# Neural-network predictions for real and hypothetical materials

compound; space group; case; theory; solution energy relative to the elemental solute [eV]
Mn; #139; hafnium dissolved at low concentration; ML-DFT (r2SCAN); -0.02